Surrogate-model predictions

Task: estimate the estimated HSE06 result for the C_Hf substitutional defect adjacent to one H atom in an interstitial position in monoclinic HfO2.
Answer: charge-neutral pair binding energy 2.84 eV

Task: estimate the ML-predicted HSE06 result for the Co_i-Cu_i complex in 4H-SiC.
Answer: charge-conserving binding energy for Co_i(+2) + Cu_i(+1) → Co_i–Cu_i(+3) -0.63 eV